Approximate values from a learned model

Task: estimate the ML-r²SCAN and HSE06 result for orthorhombic Cs2CuCdGaS4 (Ima2).
Answer: static dielectric constant 8

Task: estimate the ML-HSE06 result for Ba2Zr3O8 (Cmm2).
Answer: static dielectric constant 25

Task: estimate the ML-r2SCAN result for cubic Na2CuSb (sodium copper antimonide) (F-43m).
Answer: static dielectric constant 24

Task: estimate the ML-r2SCAN result for rhombohedral Sr4Mg2Al6O3(BO3)8 (R32).
Answer: static dielectric constant 6.1

Q: What does ML-r²SCAN and r²SCAN+rVV10 give for SrAsSe3 (P21/c)?
A: The static dielectric constant is 11.

Task: estimate the ML-r²SCAN+U, with HSE06's ε∞ result for orthorhombic RhUO4 (rhodium uranium oxide) (Imma).
Answer: static dielectric constant 16

Q: What does ML-r²SCANh give for monoclinic Li2MgGeSe4 (Pc)?
A: The static dielectric constant is 7.

Task: estimate the ML-r²SCAN+U and HSE06 result for monoclinic Sr2PdHfO6 (strontium palladium hafnium oxide) (P21/c).
Answer: static dielectric constant 20

Task: estimate the ML-HSE06 result for Na3Li3Ho4O9 (R3m).
Answer: static dielectric constant 15

Q: What does ML-r2SCAN give for Pr2Hf2O7 pyrochlore?
A: The static dielectric constant is 27.

Task: estimate the ML-r²SCANh result for hexagonal Er2ScGa2P3O15 (P63/m).
Answer: static dielectric constant 11

Task: estimate the ML-r2SCAN result for CsPO4 (C2/c).
Answer: static dielectric constant 5.4

Task: estimate the ML-r2SCAN result for monoclinic SrV2O6 (strontium vanadium oxide) (C2/m).
Answer: static dielectric constant 11

Task: estimate the ML-r²SCAN+U, with HSE06's ε∞ result for LuAsO4 (C2/m).
Answer: static dielectric constant 9

Q: What does ML-r2SCAN give for monoclinic RbNa2Lu4Cu5Se10 (C2/m)?
A: The static dielectric constant is 15.

Task: estimate the ML-PBEsol result for tetragonal Sr(O2)5 (P4/mcc).
Answer: static dielectric constant 11

Q: What does ML-r²SCAN+U and HSE06 give for Ba3MnTi2O9 (P-3m1)?
A: The static dielectric constant is 67.

Task: estimate the ML-r²SCAN+U result for tetragonal ordered Mg0.5Zn0.5TePtO6 (P42nm).
Answer: static dielectric constant 11

Q: What does ML-r²SCAN and r²SCAN+rVV10 give for MgZn3Se4 (Amm2)?
A: The static dielectric constant is 9.

Q: What does ML-r2SCAN give for monoclinic Ba2CuF7 (barium copper fluoride) (C2/c)?
A: The static dielectric constant is 9.

Q: What does ML-r²SCAN+U and HSE06 give for monoclinic Sc2MoO5 (scandium molybdenum oxide) (C2/m)?
A: The static dielectric constant is 21.

Q: What does ML-r²SCAN and HSE06 give for rhombohedral MgRuF6 (magnesium ruthenium fluoride) (R-3)?
A: The static dielectric constant is 5.0.

Task: estimate the ML-r²SCAN, with HSE06's ε∞ result for triclinic SrAlIO6 (P1).
Answer: static dielectric constant 9

Task: estimate the ML-r2SCAN result for monoclinic SrMo2O4(PO4)2 (P21/c).
Answer: static dielectric constant 11